Formula; Space group; Case; Method; Result
Pd14AgAu; Amm2; -; ML-DFT-r2SCAN; Poisson ratio (ν) 0.366
MnGaSePt; I212121; point defect Y_Ga; ML-r²SCAN, against HSE06's band edges; energy separation between the deepest defect level and the nearest band edge 0.321 eV
I-42d ZnGeP2(110) on P42/nmc HfO2(100); -; -; ML-r²SCAN+rVV10 with HSE06 band edges; barrier height for electrons going from HfO2 to ZnGeP2 -0.91 eV
C6H10Br2Cl2CrN8; P21/c; -; ML-r²SCAN+rVV10 shifted to the HSE06 gap; theoretical maximum power conversion efficiency of a 0.5 μm thick solar cell from direct absorption 3.0 %